Estimates for ideal, clean interfaces

* interface between Ca(111) and β-NaFeO2-structured LiGaO₂(010): ML-estimated r2SCAN+rVV10 (remark: this method failed a lab check: a work of adhesion's change between two substrates) work of separation 2.51 J/m²
* hexagonal Be(101̄1) on monoclinic NdPO₄(010): ML-estimated r2SCAN+rVV10 (remark: this method failed a lab check: work of separation) work of separation 0.73 J/m²